Machine-learning estimates for materials that may not exist (not simulated directly):

the rubidium magnesium fluoride RbMgF5 (space group Immm, No. 71) was studied in ML-hybrid DFT (HSE06), where its predicted band gap equals 3.41 eV.
Within an ML model of a dielectric-dependent hybrid with spin–orbit coupling, a Sr0.5Pb0.5TiO3/Sr0.5Pb0.5Sn0.75Ti0.25O3 heterostructure on a (001) SrZrO3 substrate (remark: this method failed a lab check) is found to have an electron barrier from the first layer into the second of 0.97 eV.
The (103) surface of SrPdBi2 (space group Immm) was studied in ML-r2SCAN+rVV10, where its work function equals 3.68 eV.
Pnma ZrPtGe(001) on Pbcn MgTe2O5(010) was studied in ML-r2SCAN+rVV10 (remark: this method failed a lab check), where its work of separation equals 1.93 J/m².
amorphous W68Zr12N20 was studied in ML-DFT (r2SCAN) (remark: a learned potential made the glass), where its density equals 15.30 g/cm³.
Within ML-r2SCAN+U, the (11-20) surface plane of iron hafnium oxide FeHfO3 (space group P6_3cm, No. 185) is found to have an ionization energy of 4.61 eV.
Within ML-r2SCAN+rVV10, AlGeBi (space group P1, No. 1) is found to have a shear modulus of 22.6 GPa.
a (010)-oriented CGa2SiN4 surface (space group Pmn2_1, No. 31) was studied in ML-BEEF-vdW, on RPBE's structures, where its adsorption energy of S by BEEF-vdW equals 0.21 eV.
Within ML-DFT (r2SCAN), W and Si on each other's sites in Ta11WSi24 (space group C2) (charge: 0) is found to have an energy to exchange two nearby atoms of 3.23 eV.
Ba88Sb12 metallic glass (at.%) was studied in ML-r2SCAN+rVV10 (remark: a learned potential made the glass), where its density equals 4.64 g/cm³.
Within ML-HSE06 with spin–orbit coupling, InAs0.625P0.375/In0.6875Al0.1875Ga0.125P on In0.3125Al0.6875As(001) (remark: this method failed a lab check) is found to have a hole barrier from the first layer into the second of 0.55 eV.
a-ZnO–SiO2 (51 mol% ZnO, 49 mol% SiO2) was studied in ML-r2SCAN with HSE06's shift (remark: a learned potential made the glass; this method failed a lab check), where its predicted Tauc gap equals 4.06 eV.
Within ML-DFT (r2SCAN), a-Si0.4Y0.35Ta0.25O1.62N0.22 (remark: a learned potential made the glass) is found to have a formation energy of -3.00 eV/atom.
Ga2O2Se (space group I4/mmm, No. 139) was studied in ML-DFT (r2SCAN) (remark: without LO-TO splitting), where its top optical phonon equals 626 cm-1.
Within ML-r2SCAN, quasi-harmonic to first order, the lanthanum tin nitride La3Sn6N11 (space group P-6m2, No. 187) is found to have a mean linear thermal expansion at 300 K by r2SCAN of 5.7 10⁻⁶/K.
Within ML-r2SCAN+rVV10 with HSE06 band edges, 1L ZrS3 supported on Al(110) (remark: this method failed a lab check) is found to have an electron barrier of 0.09 eV.
1L InSe supported on Ag(100) was studied in ML-r2SCAN+rVV10 with HSE06 band edges (remark: this method failed a lab check), where its electron barrier equals 0.12 eV.
the rubidium scandium oxide Rb3ScO3 (space group C2/m, No. 12) was studied in ML-DFT (r2SCAN), where its mean electron mass equals 0.51 m_e.
a fcc Pt(111)/cubic VN(100) stack was studied in ML-r2SCAN+rVV10 (remark: this method failed a lab check), where its work of separation equals 2.51 J/m².
Within ML-r2SCAN+rVV10 with HSE06 band edges, P63/mmc BaAgP(10-10) on Pm-3m Sr3BiN(110) is found to have a valence offset (film less substrate) of -0.26 eV.
CsYTl4OsF12 (space group R-3, No. 148) was studied in ML-DFT (r2SCAN), where its mean electron mass equals 20.1 m_e.
Within ML-DFT (r2SCAN), SrZn2Cu2Co2 (space group R3m) is found to have a shear modulus of 36.6 GPa.
Within ML-DFT (r2SCAN), Sr4Sn2AsPd12Se (space group R-3m, No. 166) is found to have a predicted band gap of 0.00 eV.
Li18Pa3Ta3Se8S16 (space group P2/m) was studied in ML-r2SCAN+rVV10 (remark: without LO-TO splitting), where its top optical phonon equals 468 cm-1.